Surrogate-model predictions

estimated r²SCAN+rVV10 gives LaS(100) (Fm-3m) on top of ZnRh2O4(100) (Fd-3m) (remark: this method failed a lab check: work of separation) a work of separation of 4.26 J/m².
estimated r²SCAN+rVV10 gives BaMoO3(100) (Pm-3m) on top of C(100) (Fd-3m) (remark: this method failed a lab check: work of separation) a work of separation of 3.7 J/m².
estimated r²SCAN+rVV10 gives Mo2N(001) (I41/amd) on top of AgGaSe2(101) (I-42d) (remark: this method failed a lab check: work of separation) a work of separation of 1.76 J/m².
estimated r²SCAN+rVV10 predicts that the interface between Sc(0001) and HfC(110) (remark: this method has passed no lab check, and failed one on pairs that react) has a work of separation of 4.59 J/m².